Approximate values from a learned model for possibly hypothetical materials (not simulated directly):

With ML-HSE06 on a learned potential's paths, we obtain for vacancy-mediated Al self-diffusion in YBiAlTe3 in P-3m1 (ion charge: 1, path: the easiest) a migration energy of 1.1 eV.